Rough figures, taken from calculations and perturbed at random

approximate HSE06 gives Nb on Zr's site next to Y on Zr's site in monoclinic ZrO2 a (-1/-2) level measured from the valence band maximum of 4.5 eV. approximate HSE06 gives a complex of a single F atom replacing O and a single Ge vacancy at nearest-neighbour separation in rutile GeO2 (remark: F_O–v_Ge can rearrange into a lower defect; v_Ge(-4) may not be converged; v_Ge can rearrange into a lower defect) a stabilization energy of the pair in F_O(+1) + v_Ge(-4) → F_O–v_Ge(-3) of 3.09 eV. approximate HSE06 predicts that C on O's site next to interstitial H in bixbyite In2O3 has an energy gain upon C_O(+2) + H_i(+1) + 2 e⁻ → C_O–H_i(+1) of 0.89 eV. approximate HSE06 predicts that a nearest-neighbor pair of phosphorus substituting for silicon and aluminum replacing a silicon atom in hafnon (HfSiO4) (remark: Al_Si–P_Si(-2) has rearranged away from the named sites; Al_Si–P_Si(-4) has rearranged away from the named sites; some electrons of Al_Si–P_Si(-4) may be the host's own) has a -2/-4 thermodynamic level (from VBM) of 6.76 eV. approximate HSE06 predicts that the Al_Hf-Sr_Hf complex in polar orthorhombic HfO2 has a binding energy (Fermi level at the conduction band's bottom) of 0.16 eV. approximate HSE06 predicts that Al at a site normally held by Zr directly beside Ga at a site normally held by Hf in HfZrO4 (Pc) (an ordered alloy) (remark: the host may rearrange around Al_Zr–Ga_Hf(0)) has a neutral complex dissociation energy of 1.12 eV. approximate HSE06 predicts that the Al_Zn-F_O pair in B4 ZnO has an equilibrium binding energy at mid-gap of -0.98 eV. approximate r2SCAN predicts that interstitial Li, q = +1 in C (Fd-3m) (diamond-cubic) has a migration barrier (in all three dimensions) of 1.9 eV. approximate r2SCAN predicts that Fe(i)(0) in YF3 (Pnma) (orthorhombic, unpaired electrons: 2) (remark: The lowest form's or the saddle's largest moves, in the smaller cell and then in HSE06, add up to over 0.8 Å, so HSE06's value is less sure) has a migration barrier (along [0 1 0]) of 0.48 eV. approximate HSE06 predicts that Ti replacing a Si atom next to the Si vacancy in 4H-SiC (P63mc) (remark: Ti_Si–v_Si can rearrange into a lower defect; v_Si can rearrange into a lower defect) has a binding energy associated with Ti_Si(0) + v_Si(-3) → Ti_Si–v_Si(-3) of 0.01 eV. approximate HSE06 gives P at a site normally held by N directly beside S occupying one N site in wurtzite GaN (P63mc) a neutral-state association energy of 0 eV. approximate HSE06 predicts that one Si atom in place of a host Ge atom immediately neighbouring a single P atom replacing Ge in diamond-cubic Ge (Fd-3m) has a binding energy when E_F lies at the valence band's top of 0.44 eV. approximate r2SCAN gives Sc substituting Zn and migrating via a Zn vacancy in charge state -1 in ZnTe (F-43m) (zinc-blende) a diffusion barrier (in all three dimensions) of 1.42 eV. approximate HSE06 predicts that the Hf_Si-Mg_Si complex in α-quartz SiO2 (remark: the host may rearrange around Hf_Si–Mg_Si(0); the host may rearrange around Mg_Si(0)) has a neutral complex dissociation energy of 1.6 eV. approximate HSE06 gives C substituting for N paired with Ti replacing a Si atom in β-Si3N4 (P63/m) a transition level above valence band (-1/-2) of 4.82 eV. approximate HSE06 predicts that In interstitial carrying total charge +3 in BN (zinc-blende) (remark: In r2SCAN a form with the displaced host atom further from the guest, or the host further rearranged, lies up to 0.3 eV below the lowest compact form) has a migration barrier (in all three dimensions) of 5.26 eV.